At the ML-DFT-r2SCAN level, NiH37C20N5O9 in P2, No. 3 shows a static εr of 3.8.

According to ML-r2SCAN+rVV10, LuTeBr in Pmmn, No. 59 has a mh of 0.4 mₑ.

According to ML-DFT-r2SCAN, Ti2Ru3O10 (201) in Cmmm, No. 65 has a surface energy σ of 1.3 J/m^2.

According to ML-DFT-r2SCAN, Li2BiAuF12 in Fd-3m, No. 227 has a mh of 8 mₑ.